RbYSeO<sub>3</sub>Br<sub>2</sub> (space group P2<sub>1</sub>/c) by ML-r2SCAN+rVV10 => Debye temperature θ<sub>D</sub> from the average phonon frequency 462 K
Au<sub>4</sub>B<sub>3</sub> (space group Pnma) by ML-r2SCAN meta-GGA => Debye temperature θ<sub>D</sub> from the average phonon frequency 555 K
La<sub>2</sub>Rb<sub>3</sub>Br<sub>9</sub> (space group P6<sub>3</sub>/mmc) by ML-r2SCAN+rVV10 => Debye temperature θ<sub>D</sub> from the average phonon frequency 161 K
Ru<sub>2</sub>MgO<sub>5</sub> (space group C2/m) by ML-r2SCAN meta-GGA => Debye temperature θ<sub>D</sub> from the average phonon frequency 742 K
AgGaOSe (space group Cc) by ML-r2SCAN+rVV10 => Debye temperature θ<sub>D</sub> from the average phonon frequency 414 K
Ir<sub>2</sub>Ra<sub>3</sub>Ba<sub>3</sub>S<sub>10</sub> (space group I4/mcm) by ML-r2SCAN+rVV10 => Debye temperature θ<sub>D</sub> from the average phonon frequency 304 K
CrInCaO<sub>4</sub> (space group P4<sub>1</sub>22) by ML-r2SCAN+U => Debye temperature θ<sub>D</sub> from the average phonon frequency 676 K
CaAu<sub>2</sub>Se<sub>4</sub>O<sub>16</sub> (space group Cm) by ML-r2SCAN meta-GGA => Debye temperature θ<sub>D</sub> from the average phonon frequency 768 K
Nb4B2OsW3C2 (space group Pmmm) by ML-r2SCAN meta-GGA => Debye temperature θ<sub>D</sub> from the average phonon frequency 596 K
Mn<sub>2</sub>MgFr<sub>4</sub>Br<sub>7</sub>Cl<sub>3</sub> (space group Ibam) by ML-r2SCAN+rVV10 => Debye temperature θ<sub>D</sub> from the average phonon frequency 198 K
RbBa4Bi3O (space group I4/mcm) by ML-r2SCAN+rVV10 => Debye temperature θ<sub>D</sub> from the average phonon frequency 185 K
Mg6MnS8 (space group Fm-3m) by ML-r2SCAN meta-GGA => Debye temperature θ<sub>D</sub> from the average phonon frequency 447 K